Surrogate-model predictions

[surrogate r²SCAN+rVV10] orthorhombic hafnium monosilicide (210) with a cubic thorium mononitride (100) overlayer: W_sep = 2.12 J/m²
[surrogate r²SCAN+rVV10] monoclinic Co2Al9(101) with a fcc aluminum(111) overlayer: W_sep = 2.6 J/m²
[surrogate r²SCAN+rVV10] tetragonal VNi3(101) with a tetragonal dimolybdenum boride (001) overlayer: W_sep = 5.27 J/m²
[surrogate r²SCAN+rVV10] tetragonal Zr3GeO8(101) with a ZrSi2-type hafnium digermanide (001) overlayer (remark: this method failed a lab check: work of separation): W_sep = 1.51 J/m²
[surrogate r²SCAN+rVV10] orthorhombic lanthanum indate (100) with a cubic Pd3Sn(100) overlayer (remark: this method failed a lab check: work of separation): W_sep = 1.6 J/m²
[surrogate r²SCAN+rVV10] rhombohedral sodium nitrate (10-11) with an orthorhombic sodium tetrafluoroaluminate (010) overlayer: W_sep = 0.38 J/m²
[surrogate r²SCAN+rVV10] ε-GaSe(0001) with a hexagonal LaCu2(10-10) overlayer (remark: this method failed a lab check: work of separation): W_sep = 0.75 J/m²
[surrogate r²SCAN+rVV10] orthorhombic SrNbO3(100) with an orthorhombic Zr3AlN(010) overlayer: W_sep = 2.63 J/m²
[surrogate r²SCAN+rVV10] cubic HoTl(111) with a cubic dititanium carbide (111) overlayer: W_sep = 3.04 J/m²
[surrogate r²SCAN+rVV10] cubic lanthanum dihydride (110) with a hexagonal LaZn5(10-10) overlayer: W_sep = 1.86 J/m²
[surrogate r²SCAN+rVV10] hexagonal titanium diboride (10-11) with a tetragonal Ti5Te4(110) overlayer: W_sep = 1.55 J/m²
[surrogate r²SCAN+rVV10] cubic strontium oxide (100) with a cubic barium stannate (100) overlayer: W_sep = 1.23 J/m²
[surrogate r²SCAN+rVV10] I4/mmm NbGa3(112) on P63/mmc Ti(10-10): W_sep = 3.97 J/m²
[surrogate r²SCAN+rVV10] hexagonal Hf5Si3(0001) with a hexagonal titanium diboride (0001) overlayer: W_sep = 4.8 J/m²
[surrogate r²SCAN+rVV10] pseudobrookite-structured tantalum(V) nitride (011) covered by chromium(110) (remark: this method failed its lab check): W_sep = 2.5 J/m²
[surrogate r²SCAN+rVV10] Fm-3m ErSb(100) on I41/amd Mo2N(101): W_sep = 2.8 J/m²
[surrogate r²SCAN+rVV10] tetragonal barium tritelluride (101) with a fcc gold(110) overlayer (remark: this method failed a lab check: work of separation): W_sep = 1.21 J/m²
[surrogate r²SCAN+rVV10] Al(001) on Ti-ended Ti2AlN(0001) (211 MAX structure) (remark: this method has passed no lab check, and failed one on pairs that react): W_sep = 4.11 J/m²
[surrogate r²SCAN+rVV10] Pm-3m PrCd(110) on I4/mcm W5Si3(110): W_sep = 2.79 J/m²
[surrogate r²SCAN+rVV10] D03 triiron silicide (110) with a monoclinic Pd7Se2(001) overlayer: W_sep = 3.22 J/m²
[surrogate r²SCAN+rVV10] silica(111) (α-cristobalite type) covered by nickel(111) (remark: this method failed a lab check: a work of adhesion's change between two substrates): W_sep = 0.97 J/m²
[surrogate r²SCAN+rVV10] monoclinic bismuth vanadate (010) with a hexagonal Mn5Ge3(10-10) overlayer (remark: this method failed a lab check: work of separation): W_sep = 1.21 J/m²
[surrogate r²SCAN+rVV10] trigonal platinum diselenide (0001) with a hexagonal Hf5Ge3(10-11) overlayer: W_sep = 2.13 J/m²
[surrogate r²SCAN+rVV10] orthorhombic Na2PtO2(010) with a tetragonal zinc fluoride (100) overlayer: W_sep = 1.1 J/m²
[surrogate r²SCAN+rVV10] trigonal IrGe4(10-11) with a β′-TaRu(101) overlayer: W_sep = 3.35 J/m²
[surrogate r²SCAN+rVV10] tetragonal titanium diantimonide (110) with a L12 CuAu3(100) overlayer: W_sep = 2.46 J/m²
[surrogate r²SCAN+rVV10] orthorhombic Pd7Se4(010) with a WC-type zirconium monotelluride (10-11) overlayer: W_sep = 2.76 J/m²
[surrogate r²SCAN+rVV10] P6/mmm La10Si8O3(10-10) on Fm-3m NaF(100) (remark: this method failed a lab check: work of separation): W_sep = 0.56 J/m²
[surrogate r²SCAN+rVV10] I4/mcm Ta2Ni(211) on P-3m1 HfSe2(0001) (remark: this method failed a lab check: work of separation): W_sep = 1.41 J/m²
[surrogate r²SCAN+rVV10] monoclinic titanium trisulfide (10-1) with a hexagonal zirconium(10-11) overlayer (remark: this method failed a lab check: work of separation): W_sep = 4.74 J/m²
[surrogate r²SCAN+rVV10] hexagonal tantalum diboride (10-12) with an α-Pt2Si(101) overlayer: W_sep = 3.16 J/m²
[surrogate r²SCAN+rVV10] cubic zirconium oxysulfide (110) with a tetragonal copper aluminum diselenide (110) overlayer: W_sep = 1.26 J/m²